ML-DFT-r2SCAN predicts that YSc7 in Immm has an enthalpy of formation of 0.08 eV per atom.